# Surrogate-model predictions for materials that may not exist (not simulated directly)

Task: estimate the ML-DFT (r2SCAN) result for Rb2FrScF6 (space group R-3).
Answer: formation energy from the elements -3.54 eV/atom

Task: estimate the ML-DFT (r2SCAN) result for Cu₅SnO₄(LaO₃)₂ (space group #14).
Answer: electron effective mass m* 3.1 m₀

Task: estimate the ML-r2SCAN+rVV10 result for CsCdSiBiTe₄Se (space group #216).
Answer: average lattice thermal conductivity κL at 300 K without isotope scattering (Boltzmann transport equation, r2SCAN) 0.36 W/mK

Task: estimate the ML-r2SCAN+rVV10 result for NbNi9As2 (space group P4/mmm).
Answer: estimated band-gap energy 0.00 eV

Q: What does ML-r2SCAN+rVV10 give for Cs₆Sr₂Th₂CdBr₂₀ (space group #51)?
A: The modulus of elasticity in shear is 9.0 GPa.

Task: estimate the ML-DFT (r2SCAN) result for amorphous Al₀.₄Bi₀.₃₈Si₀.₁₃Pb₀.₀₉O₁.₅₂ (remark: a learned potential made the glass).
Answer: static dielectric constant ε0 14.8

Task: estimate the ML-r2SCAN+rVV10 result for Y₅SiBi₂ (space group #62).
Answer: formation energy from the elements -0.86 eV/atom

Q: What does ML-hybrid DFT (HSE06) give for GaCo₃O₄F₄ (space group #58)?
A: The estimated band-gap energy is 2.97 eV.

Q: What does ML-hybrid DFT (HSE06) give for Sc₈SnSb₅ (space group #82)?
A: The estimated band-gap energy is 0.00 eV.

Q: What does ML-r2SCAN+rVV10 with HSE06 band edges give for a film of rhombohedral FeBO₃(101̄1) on cubic ZnSe(110)?
A: The valence band offset ΔEv (positive if lower in ZnSe) is -2.43 eV.

Q: What does an ML model of a dielectric-dependent hybrid + spin-orbit coupling give for the β-AlGaO₃/β-(AlₓGa₁₋ₓ)₂O₃ (x = 0.375) heterojunction on β-Al₀.₇₅In₀.₂₅GaO₃(001) (remark: this method failed a lab check)?
A: The valence band offset ΔEv (positive if lower in β-Al₀.₇₅Ga₁.₂₅O₃) is -0.06 eV.

Q: What does ML-r2SCAN+rVV10 give for bilayer TaTcTe₄ (remark: this method failed a lab check)?
A: The energy per unit area required to separate the layers is 0.346 J/m2.

Q: What does ML-r2SCAN+rVV10 give for Sr₄Pd₃In (space group #150)?
A: The formation energy from the elements is -0.55 eV/atom.

Task: estimate the ML-DFT (r2SCAN) result for a (201)-oriented Dy₂CoGa₈ surface (space group #123).
Answer: E_vac − EF 4.04 eV

Q: What does ML-DFT (r2SCAN) give for TaNbRuPt (space group #47)?
A: The estimated band-gap energy is 0.00 eV.

Q: What does ML-DFT (r2SCAN) give for a (201)-oriented Mn₂Ga₂Pt surface (space group #12)?
A: The E_vac − EF is 4.27 eV.

Task: estimate the ML-HSE06 + spin-orbit coupling result for the InAs₁₋ₓPₓ (x = 0.3125)/In₀.₃₁₂₅Al₀.₆₈₇₅As₀.₈₇₅Sb₀.₁₂₅ heterojunction on In₀.₃₇₅Al₀.₆₂₅As(001) (remark: this method failed a lab check).
Answer: valence band offset ΔEv (positive if lower in In₀.₃₁₂₅Al₀.₆₈₇₅As₀.₈₇₅Sb₀.₁₂₅) 0.16 eV

Task: estimate the ML-DFT (r2SCAN) result for neutral V_Li in Ag₆LiSn₂ (space group #15) (Li-rich growth conditions).
Answer: formation energy E_f 1.06 eV

Task: estimate the ML-r2SCAN+rVV10 result for amorphous Si₀.₅₃Zr₀.₁₈Al₀.₁₈Ti₀.₁₁O₁.₉₁ (remark: a learned potential made the glass).
Answer: mass density ρm 3.02 g/cm3

Q: What does ML-DFT (r2SCAN) give for La solute in hcp Co at 400 K?
A: The free energy of grain boundary segregation is -1.80 eV.

Task: estimate the ML-r2SCAN+rVV10 result for R-3 Y6WO12(01-12) on R-3m CuRhO2(01-12) (remark: this method failed a lab check).
Answer: work per unit area to separate the interface into two free surfaces 1.41 J/m2

Task: estimate the ML model of a dielectric-dependent hybrid + spin-orbit coupling result for the β-(AlₓIn₁₋ₓ)₂O₃ (x = 0.75)/β-Al₀.₇₅In₀.₅Ga₀.₇₅O₃ heterojunction on β-Al₀.₇₅In₀.₅Ga₀.₇₅O₃(2̄01) (remark: this method failed a lab check).
Answer: conduction band offset ΔEc (positive if lower in β-Al₁.₅In₀.₅O₃) -0.73 eV

Q: What does ML-DFT (r2SCAN) give for YIrS (space group P213)?
A: The static relative permittivity is 26.0.

Task: estimate the ML-r2SCAN+rVV10 result for the (001) surface of AuIrSn4 (space group P2/m).
Answer: surface energy 0.92 J/m2

Q: What does ML-r2SCAN+rVV10 give for bilayer GeS₃ (remark: this method failed a lab check)?
A: The energy per unit area required to separate the layers is 0.251 J/m2.

Q: What does ML-r2SCAN+rVV10 give for amorphous Hf₀.₄₄La₀.₂₅Sr₀.₂₁Pb₀.₁O₁.₅₆₅ (remark: a learned potential made the glass)?
A: The per-atom formation energy is -3.46 eV/atom.

Task: estimate the ML-DFT (r2SCAN) result for HfZn₂CdSe₂O₁₁ (space group #13) (remark: without LO-TO splitting).
Answer: highest-frequency Γ mode without LO–TO splitting 811 cm⁻¹

Q: What does ML-DFT (r2SCAN) give for Ta₂Ti₃Al₆Pt (space group #164)?
A: The modulus of elasticity in shear is 90 GPa.

Q: What does ML-DFT (r2SCAN) give for In2HfRh3 (space group Cmmm)?
A: The plasma frequency is 3.97 eV.

Q: What does ML-DFT (PBEsol) give for TmNbAs2 (space group R-3m)?
A: The modulus of elasticity in shear is 64 GPa.

Task: estimate the ML-DFT (r2SCAN) result for Sr₄Ag₁₀SnS₁₁ (space group #166).
Answer: electronic contribution to the dielectric constant from r2SCAN 6.88

Task: estimate the ML-r2SCAN and HSE06 result for KOsF₆ (space group #148).
Answer: static relative permittivity 5.16